Estimates, from a fitted model

# ML-estimated unit-cell parameter a [Å]; ML-estimated bulk modulus B [GPa]
cubic ZnOs (Pm3̄m) 2.78 222
rhombohedral Ba₀.₄₂Sr₂.₅₈P₂O₈ (R3̄m) 6.28 89
tetragonal Ba₀.₁₃Ca₀.₈₇MoO₄ (I4₁/a) 5.34 73
hexagonal DyRe₂ (P6₃/mmc) 5.80 205
cubic NdPAu (F4̄3m) 4.48 100
hexagonal Ti₆SiSb₂ (P6̄2m) 7.6 120
tetragonal NaPbNb₂RbIO₇ (P4₁2₁2) 6.14 51
hexagonal Cu₀.₈₈Si₀.₁₂ (P6₃/mmc) 6.5 142
trigonal Si₂Ge₃P₆S₂₅ (P3̄1c) 8.4 15.3
TbV6Sn4Ge2 (P6/mmm) 5.33 130
cubic CdEu₂Te₄ (Fd3̄m) 12.2 40.5
rhombohedral Rb₂Ca₂Si₃O₉ (R3) 8.3 61
tetragonal Ho₂IrIn₄Ge₂ (I4/mmm) 4.53 90
Nd6Ni(SnO7)2 (P63) 8.6 147
cubic Pt₀.₉₉Mg₀.₀₁ (Fm3̄m) 4.70 285
rhombohedral PrTlO₂ (R3̄m) 3.76 73